Estimates for ideal, clean interfaces

According to ML-estimated r2SCAN+rVV10, TiSi2 (010) [Fddd]/Ti (10-10) has a separation work of 4.34 J m-2. According to ML-estimated r2SCAN+rVV10, Cu3Au (111) in contact with LaOBr (001) (matlockite type) (remark: this method failed a lab check: a work of adhesion's change between two substrates) has an ideal work of separation (W_sep) of 0.42 J m-2. According to ML-estimated r2SCAN+rVV10, ZrB2 (10-11)/HfSiO4 (101) (remark: this method failed a lab check: work of separation) has a separation work of 1.46 J m-2. At the ML-estimated r2SCAN+rVV10 level, Mo2C (010)/BeO (0001)B (remark: this method failed a lab check: work of separation) shows a separation work of 1.74 J m-2. At the ML-estimated r2SCAN+rVV10 level, TiH2 (101)/IrSi (010) shows a separation work of 3.06 J m-2. At the ML-estimated r2SCAN+rVV10 level, ScSi (111)/CdCN2 (01-12) (remark: this method failed a lab check: work of separation) shows a separation work of 1.32 J m-2. According to ML-estimated r2SCAN+rVV10, Nb3B2 (100)/GaP (110) (remark: this method failed a lab check: work of separation) has a separation work of 2.66 J m-2. At the ML-estimated r2SCAN+rVV10 level, Ir (111)/PtIn2 (111) shows a separation work of 2.79 J m-2.